Surrogate-model predictions

1. orthorhombic CrB4(101) on an orthorhombic Bi2TeO6(010) substrate: surrogate r2SCAN+rVV10 (remark: this method failed a lab check: work of separation) interface separation energy 2.9 J m-2
2. hexagonal CrSb(10-10) on a hexagonal NbN(10-11) substrate: surrogate r2SCAN+rVV10 interface separation energy 2.4 J m-2
3. cubic ZnAl2O4(100) on a cubic NaBr(100) substrate: surrogate r2SCAN+rVV10 interface separation energy 0.9 J m-2
4. cubic NbN(100) on a tetragonal K2MgH4(001) substrate: surrogate r2SCAN+rVV10 (remark: this method failed a lab check: work of separation) interface separation energy 0.6 J m-2